Estimated by a model fitted to DFT

We ran ML-estimated HSE06 on the Mg_Hf substitutional defect next to one Co atom in an interstitial position in polar orthorhombic HfO2 and found that its equilibrium binding energy at mid-gap is 1.34 eV.
We ran surrogate HSE06 on the nearest-neighbour pair of F at an interstitial site and Ta on the Hf sublattice in Hf0.5Zr0.5O2 in hafnia's polar orthorhombic form, with Hf and Zr in alternate (001) planes and found that its binding energy (positive if they attract) (Ta_Hf(-4) + F_i(-1) → Ta_Hf–F_i(-5)) is -0.07 eV.
When an empty O lattice site with the P-on-Ga substitution as its nearest neighbour in β-Ga2O3 (C2/m) is calculated with surrogate HSE06 (remark: shallow levels aren't counted), the thermodynamic charge transition level (+2/0) from the valence band is 3.49 eV.
We ran ML-HSE06 on Fe on Ti's site next to Hf on Ti's site in tetragonal SrTiO3 (I4/mcm) and found that its binding energy evaluated at mid-gap is -0.08 eV.
We ran surrogate r2SCAN meta-GGA on diffusion of interstitial vanadium in garnet YAG (q=+5) and found that its migration barrier is 1.4 eV.
We ran ML-estimated HSE06 on an interstitial Cl atom and a single H interstitial on neighbouring sites in zinc-blende GaAs and found that its E_B (neutral) is 1.75 eV.
When C occupying one In site immediately neighbouring substitutional Mn on the In site in bixbyite In2O3 is calculated with ML-estimated HSE06, the reaction energy gain for C_In(+1) + Mn_In(+1) → C_In–Mn_In(+2) is 0.29 eV.
When the +1 state of O on the C site paired with a C vacancy in C (diamond-cubic) is calculated with surrogate r2SCAN, the migration barrier is 6.32 eV.
We ran ML-predicted HSE06 on interstitial Cu next to interstitial K in alpha-quartz SiO2 (P3221) and found that its binding energy (positive if they attract) (Cu_i(+2) + K_i(+1) → Cu_i–K_i(+3)) is -1.35 eV.
We ran ML-HSE06 on a complex of a Ru_Ge substitution and a Sn atom occupying a Si site in SiGe, ordered as zinc blende (the real alloy is random) and found that its charge-conserving binding energy for Ru_Ge(-1) + Sn_Si(0) → Ru_Ge–Sn_Si(-1) is 0.37 eV.
We ran ML-predicted r2SCAN on interstitial C atoms [+2] in SnO2 (P42/mnm) (rutile) and found that its rate-limiting migration barrier is 1.25 eV.
We ran ML-HSE06 on substitutional As on the N sublattice next to a Ni_i interstitial in 2H-AlN and found that its binding energy of the complex formed via As_N(0) + Ni_i(0) → As_N–Ni_i(0) is 0.42 eV.
When B on the Be sublattice with the As-on-Be substitution as its nearest neighbour in alpha-BeO is calculated with ML-estimated HSE06, the binding energy (positive if they attract) (As_Be(-1) + B_Be(-3) → As_Be–B_Be(-4)) is 0.54 eV.
When the nearest-neighbour pair of Zr substituting for O and Al at a site normally held by Zr in monoclinic ZrO2 is calculated with ML-predicted HSE06, the binding energy (positive if they attract) (between neutral defects) is 4.93 eV.
When the nearest-neighbour pair of Hf at a site normally held by Mo and the In-on-Mo substitution in bulk 2H-MoS2 is calculated with estimated HSE06 (remark: shallow levels aren't counted), the thermodynamic -1/-2 level above the valence band is 0.39 eV.
We ran ML-estimated HSE06 on Mg on B's site next to interstitial F in h-BN (P63/mmc) and found that its complex binding energy, Mg_B(0) + F_i(+1) → Mg_B–F_i(+1) is 2.19 eV.
When Mn on Sn's site next to Y on Sn's site in litharge-type SnO is calculated with surrogate HSE06, the binding energy for all-neutral constituents is 0.47 eV.
When the 1NN complex of one Cu atom in an interstitial position with the As-on-La substitution in rhombohedral LaAlO3 (R-3c) is calculated with ML-predicted HSE06, the neutral-state association energy is 2.67 eV.
When the +1 state of mobile interstitial Cr in zinc-blende BAs is calculated with estimated r2SCAN, the migration barrier is 1.91 eV.
When a single N atom replacing F directly beside a single Be interstitial in fluorite CaF2 is calculated with ML-estimated HSE06 (remark: shallow levels aren't counted), the transition level above valence band (0/-2) is 8.52 eV.
When the first-neighbour pair formed by Co at an interstitial site and interstitial Na in bixbyite Sc2O3 is calculated with ML-estimated HSE06, the binding energy (positive if they attract) (Co_i(+1) + Na_i(+1) → Co_i–Na_i(+2)) is -0.1 eV.
We ran surrogate HSE06 on the Cu_Hf-La_Si complex in HfSiO4 (I41/amd) (remark: shallow levels aren't counted) and found that its (-2/-3) level measured from the valence band maximum is 2.97 eV.
When the Si_C substitutional defect directly beside the Mg_Si substitutional defect in 4H-SiC (P63mc) is calculated with ML-HSE06 (remark: shallow levels aren't counted), the transition level above valence band (+3/+2) is 0.17 eV.
We ran ML-HSE06 on the Na_Zn-Cr_i complex in B4 ZnO and found that its binding energy (positive if they attract) (Fermi level at the conduction band's bottom) is 0.7 eV.
We ran surrogate HSE06 on a Ga_O substitution next to a W atom occupying an Al site in α-Al2O3 (R-3c) (remark: shallow levels aren't counted) and found that its depth of the 0/-1 level below the CBM is 2.69 eV.
When the nearest-neighbour configuration of the Cl interstitial and Bi at a site normally held by Si in silicon is calculated with ML-predicted HSE06 (remark: shallow levels aren't counted), the distance of the +2/0 level below the conduction band is 0.53 eV.
When the first-neighbour pair formed by Al occupying one Ge site and one Zn atom in place of a host Ge atom in diamond-cubic Ge is calculated with ML-HSE06, the fixed-charge binding energy for Al_Ge(-1) + Zn_Ge(-2) + 2 h⁺ → Al_Ge–Zn_Ge(-1) is -0.13 eV.
We ran ML-r2SCAN on Co in interstitial configuration in the +2 charge state in ZnTe (zinc-blende) and found that its activation energy for migration is 0.45 eV.
When a complex of Sn substituting for Mg and substitutional Cl on the O site at nearest-neighbour separation in rock-salt MgO is calculated with surrogate HSE06, the energy lowering upon pairing, Cl_O(+1) + Sn_Mg(-1) → Cl_O–Sn_Mg(0) is 0.77 eV.
When Sn on the Si site paired with a Si vacancy in NiSi (Pnma) (orthorhombic) is calculated with surrogate r2SCAN, the migration barrier is 1.76 eV.
We ran surrogate HSE06 on a nearest-neighbor pair of interstitial Cl and Ti at a Ge site in quartz-type GeO2 and found that its binding energy of the pair in charge state -1 is 0.7 eV.
We ran surrogate HSE06 on Ta migration by the interstitial mechanism in TiO2 (I41/amd) (anatase, charge +3) and found that its energy barrier for diffusion (excluding formation) is 1.75 eV.